amorphous Si11Ga14Sb75
functional: ML-r2SCAN+D3
remark: a learned potential made the glass
predicted band gap (tail states excluded): 1.11 eV

amorphous Ga<sub>27</sub>Se<sub>58</sub>Te<sub>15</sub>
functional: ML-HSE06 hybrid DFT
remark: a learned potential made the glass
predicted band gap (tail states excluded): 1.74 eV

amorphous Si<sub>0.81</sub>Y<sub>0.17</sub>Ti<sub>0.02</sub>O<sub>x</sub>N<sub>y</sub> (N/(N+O) = 0.11)
functional: ML-HSE06 hybrid DFT
remark: a learned potential made the glass
predicted bandgap energy with band tails included: 4.51 eV

amorphous Al<sub>11</sub>Ga<sub>15</sub>S<sub>39</sub>Te<sub>35</sub>
functional: ML-r2SCAN+D3
remark: a learned potential made the glass
predicted band gap (tail states excluded): 1.19 eV

amorphous As<sub>24</sub>Se<sub>10</sub>Si<sub>22</sub>Te<sub>44</sub>
functional: ML-HSE06 hybrid DFT
remark: a learned potential made the glass
predicted band gap (tail states excluded): 1.72 eV

amorphous Ge<sub>36</sub>S<sub>43</sub>Se<sub>16</sub>Si<sub>5</sub>
functional: ML-HSE06 hybrid DFT
remark: a learned potential made the glass
predicted band gap (tail states excluded): 2.49 eV

amorphous Al<sub>0.49</sub>Mg<sub>0.46</sub>Si<sub>0.05</sub>O<sub>1.295</sub>
functional: ML-r2SCAN meta-GGA
remark: a learned potential made the glass
predicted bandgap energy with band tails included: 3.75 eV

amorphous Ga<sub>3</sub>Ge<sub>32</sub>Si<sub>12</sub>Te<sub>53</sub>
functional: ML-HSE06 hybrid DFT
remark: a learned potential made the glass
predicted band gap (tail states excluded): 1.38 eV

amorphous S<sub>38</sub>Sb<sub>58</sub>Si<sub>4</sub>
functional: ML-r2SCAN+D3
remark: a learned potential made the glass
predicted band gap (tail states excluded): 1.29 eV

amorphous Mg<sub>0.53</sub>Si<sub>0.47</sub>O<sub>x</sub>N<sub>y</sub> (N/(N+O) = 0.21)
functional: ML-r2SCAN meta-GGA
remark: a learned potential made the glass
predicted bandgap energy with band tails included: 3.35 eV

amorphous Sb51Ta43Al6 oxynitride with 40% N
functional: ML-HSE06 hybrid DFT
remark: a learned potential made the glass
predicted bandgap energy with band tails included: 2.86 eV

amorphous S<sub>77</sub>Sb<sub>10</sub>Se<sub>13</sub>
functional: ML-r2SCAN+D3
remark: a learned potential made the glass
predicted band gap (tail states excluded): 1.85 eV

amorphous Si<sub>0.56</sub>Sr<sub>0.44</sub>O<sub>x</sub>N<sub>y</sub> (N/(N+O) = 0.22)
functional: ML-HSE06 hybrid DFT
remark: a learned potential made the glass
predicted bandgap energy with band tails included: 4.17 eV

amorphous Ge25Si12S63
functional: ML-HSE06 hybrid DFT
remark: a learned potential made the glass
predicted band gap (tail states excluded): 2.98 eV

amorphous Si82Sr18 oxide
functional: ML-r2SCAN meta-GGA
remark: a learned potential made the glass
predicted bandgap energy with band tails included: 4.36 eV

amorphous Sb<sub>22</sub>Se<sub>3</sub>Te<sub>75</sub>
functional: ML-HSE06 hybrid DFT
remark: a learned potential made the glass
predicted band gap (tail states excluded): 1.09 eV

amorphous Ge<sub>26</sub>Se<sub>55</sub>Te<sub>19</sub>
functional: ML-r2SCAN+D3
remark: a learned potential made the glass
predicted band gap (tail states excluded): 1.42 eV

amorphous Si<sub>0.64</sub>Sc<sub>0.36</sub>O<sub>1.82</sub>
functional: ML-HSE06 hybrid DFT
remark: a learned potential made the glass
predicted bandgap energy with band tails included: 5.61 eV

amorphous Ga<sub>9</sub>Ge<sub>22</sub>S<sub>44</sub>Sb<sub>10</sub>Te<sub>15</sub>
functional: ML-r2SCAN+D3
remark: a learned potential made the glass
predicted band gap (tail states excluded): 1.58 eV

amorphous Sb79Sc18Ti3 oxynitride with 23% N
functional: ML-r2SCAN meta-GGA
remark: a learned potential made the glass
predicted bandgap energy with band tails included: 2.18 eV

amorphous Si<sub>0.47</sub>Mg<sub>0.43</sub>Ti<sub>0.1</sub>O<sub>1.57</sub>
functional: ML-r2SCAN meta-GGA
remark: a learned potential made the glass
predicted bandgap energy with band tails included: 3.23 eV

amorphous As<sub>33</sub>Si<sub>8</sub>Te<sub>59</sub>
functional: ML-r2SCAN+D3
remark: a learned potential made the glass
predicted band gap (tail states excluded): 1.07 eV

amorphous Ta83S17 oxide
functional: ML-r2SCAN meta-GGA
remark: a learned potential made the glass
predicted bandgap energy with band tails included: 3.48 eV

amorphous Ge34Sb4S62
functional: ML-HSE06 hybrid DFT
remark: a learned potential made the glass
predicted band gap (tail states excluded): 2.74 eV

amorphous Al<sub>0.73</sub>Si<sub>0.13</sub>Mg<sub>0.12</sub>Ti<sub>0.02</sub>O<sub>1.515</sub>
functional: ML-HSE06 hybrid DFT
remark: a learned potential made the glass
predicted bandgap energy with band tails included: 4.84 eV

amorphous Ga<sub>8</sub>Sb<sub>21</sub>Se<sub>71</sub>
functional: ML-HSE06 hybrid DFT
remark: a learned potential made the glass
predicted band gap (tail states excluded): 1.50 eV

amorphous Ge38Si9Sb9Te21S23
functional: ML-HSE06 hybrid DFT
remark: a learned potential made the glass
predicted band gap (tail states excluded): 1.58 eV

amorphous As27Ga6Si6Se61
functional: ML-r2SCAN+D3
remark: a learned potential made the glass
predicted band gap (tail states excluded): 1.74 eV

amorphous Ge<sub>44</sub>Se<sub>35</sub>Si<sub>6</sub>Te<sub>15</sub>
functional: ML-HSE06 hybrid DFT
remark: a learned potential made the glass
predicted band gap (tail states excluded): 1.65 eV

amorphous Se43Sr41Al16 oxide
functional: ML-r2SCAN meta-GGA
remark: a learned potential made the glass
predicted bandgap energy with band tails included: 3.41 eV

amorphous Si<sub>0.67</sub>Ta<sub>0.23</sub>Al<sub>0.1</sub>O<sub>x</sub>N<sub>y</sub> (N/(N+O) = 0.36)
functional: ML-r2SCAN meta-GGA
remark: a learned potential made the glass
predicted bandgap energy with band tails included: 2.47 eV

amorphous As<sub>3</sub>Ge<sub>52</sub>S<sub>7</sub>Se<sub>38</sub>
functional: ML-r2SCAN+D3
remark: a learned potential made the glass
predicted band gap (tail states excluded): 1.41 eV